These calculated values have been blurred a little, so none is exact

At the approximate r²SCAN level, N migration by the interstitial mechanism in SrTiO3 (space group I4/mcm) (tetragonal, charge -1) shows a migration barrier in all three dimensions of 1.23 eV.

At the approximate HSE level, N$_{\mathrm{Ge}}$–V$_{\mathrm{Ge}}$ in diamond-cubic germanium (space group Fd-3m) shows a (3−/2−) CTL above the VBM of 0.93 eV.

At the approximate HSE level, V$_{\mathrm{O}}$–H$_{\mathrm{i}}$ in cuprite copper(I) oxide shows a binding energy E$_b$ (> 0 is attractive) for neutral pair from neutral constituents of 0.36 eV.

At the approximate HSE level, Al$_{\mathrm{Hf}}$–Zr$_{\mathrm{Hf}}$ in ferroelectric orthorhombic hafnia (remark: the host may rearrange around Al_Hf–Zr_Hf(+2)) shows a (+/2+) CTL above the VBM of 0.37 eV.

At the approximate HSE level, La$_{\mathrm{Zr}}$–Mg$_{\mathrm{Hf}}$ in monoclinic HZO (space group Pc) (long-range-ordered alloy) (remark: the host may rearrange around La_Zr–Mg_Hf(-1); the host may rearrange around Mg_Hf(0)) shows a binding energy E$_b$ (> 0 is attractive) for La$_{\mathrm{Zr}}^{-}$ + Mg$_{\mathrm{Hf}}^{0}$ -> (La$_{\mathrm{Zr}}$-Mg$_{\mathrm{Hf}}$)$^{-}$ of 1.61 eV.

According to approximate HSE, a S dopant on a C site complexed with a vanadium dopant on a Si site in 4H-silicon carbide (space group P6$_3$mc) has a binding energy E$_b$ (> 0 is attractive) for n-type limit, E$_F$ = E$_c$ of 1.47 eV.

At the approximate HSE level, Cd on Ga's site next to Ge on Ga's site in wurtzite GaN (space group P63mc) shows a binding energy E$_b$ (> 0 is attractive) for Cd$_{\mathrm{Ga}}^{0}$ + Ge$_{\mathrm{Ga}}^{+}$ -> (Cd$_{\mathrm{Ga}}$-Ge$_{\mathrm{Ga}}$)$^{+}$ of 0.25 eV.

At the approximate HSE level, Hf$_{\mathrm{Ga}}$–O$_{\mathrm{i}}$ in beta-gallium(III) oxide shows a (+/2+) CTL above the VBM of 0.69 eV.

According to approximate HSE, F$_{\mathrm{O}}$–N$_{\mathrm{O}}$ in θ-aluminum oxide (space group C2/m) has a (0/+) CTL above the VBM of 2.05 eV.

According to approximate HSE, Be$_{\mathrm{B}}$–C$_{\mathrm{B}}$ in c-boron nitride has a (2−/0) CTL below the CBM of -0.29 eV.

At the approximate HSE level, Ga$_{\mathrm{Zn}}$–V$_{\mathrm{O}}$ in B4 zinc oxide shows a binding energy E$_b$ (> 0 is attractive) for p-type limit, E$_F$ = E$_v$ of -1.15 eV.

According to approximate HSE, Hf on Ge's site next to P on Ge's site in α-quartz GeO2 (space group P3121) (remark: the host may rearrange around Hf_Ge–P_Ge(-1)) has a (−/+) CTL below the CBM of 0.31 eV.

At the approximate HSE level, N$_{\mathrm{i}}$ diffusion in cubic gallium arsenide (space group F-43m) (zinc-blende, neutral charge state, unpaired electrons: 1) shows a migration barrier in all three dimensions of 1.68 eV.

At the approximate HSE level, Al$_{\mathrm{Si}}$–Cr$_{\mathrm{i}}$ in c-silicon shows a donor ionization energy (0/+) of 1.29 eV.

According to approximate HSE, B$_{\mathrm{Si}}$ in α-quartz silica (space group P3$_2$21) has an acceptor ionization energy (−/0) of 1.95 eV.

At the approximate HSE level, interstitial O next to interstitial O in bixbyite In2O3 (space group Ia-3) shows a binding energy E$_b$ (> 0 is attractive) for O$_{\mathrm{i}}^{0}$ + O$_{\mathrm{i}}^{0}$ -> (O$_{\mathrm{i}}$-O$_{\mathrm{i}}$)$^{0}$ of -0.04 eV.

According to approximate HSE, Ta$_{\mathrm{i}}$ diffusion in cubic SiGe (space group F-43m) (ordered zinc-blende, 1+ charge state, unpaired electrons: 2) has a migration barrier in all three dimensions of 2.2 eV.

At the approximate r²SCAN level, Ge migration by the interstitial mechanism in InGaZnO4 (space group P2/m) (ordered crystalline, charge +2) shows a ΔE$_m$ ([0 1 0] direction) of 1.88 eV.

According to approximate r²SCAN, Sn$_{\mathrm{i}}$ diffusion in hexagonal aluminum nitride (space group P6$_3$mc) (wurtzite, neutral charge state) (remark: r2SCAN's barrier changed by +0.33 eV from the smaller supercell to the larger, so it may not be converged in the cell's size) has a migration energy in the (0 0 1) plane of 1.64 eV.

According to approximate HSE, N$_{\mathrm{S}}$–Ta$_{\mathrm{W}}$ in tungstenite (tungsten disulfide) (space group P6$_3$/mmc) has a binding energy E$_b$ (> 0 is attractive) for n-type limit, E$_F$ = E$_c$ of -0.63 eV.

At the approximate r²SCAN level, Sn$_{\mathrm{i}}$ diffusion in rhombohedral LAO (space group R-3c) (rhombohedral, neutral charge state) (remark: r2SCAN's barrier changed by -0.60 eV from the smaller supercell to the larger, so it may not be converged in the cell's size) shows a migration barrier in all three dimensions of 2.04 eV.

At the approximate HSE level, Ag$_{\mathrm{Zn}}$ in zinc-blende ZnS (space group F-43m) shows a (0/+) CTL above the VBM of 0.14 eV.

At the approximate r²SCAN level, H$_{\mathrm{i}}$ diffusion in cubic titanium carbide (space group Fm-3m) (rock-salt) shows a migration barrier in all three dimensions of 1.39 eV.